Estimates for ideal, clean interfaces

formula  theory  remark  work of separation [J/m²]
Ti6Ge5(110)/V2C(110) interface  ML-predicted r2SCAN+rVV10  -  4.4
Au(001) on TiSi2(010) (C54 structure)  ML-predicted r2SCAN+rVV10  this method has passed no lab check, and failed one on pairs that react  2.7
TaSe3(10-2)/LaPb3(110) interface  ML-predicted r2SCAN+rVV10  -  1.3
Ta(100)/AuSn(10-10) interface  ML-predicted r2SCAN+rVV10  -  3.2
Tm(10-10)/LaMg(110) interface  ML-predicted r2SCAN+rVV10  -  1.8
Cu(001)/KCl(110)  ML-predicted r2SCAN+rVV10  this method failed a lab check: a work of adhesion's change between two substrates  0.5
Pt2Te3(0001)/cubic C(111) interface  ML-predicted r2SCAN+rVV10  this method failed a lab check: work of separation  2
Pnma TiSi(001) on P4/mmm TiAl(101)  ML-predicted r2SCAN+rVV10  -  3.1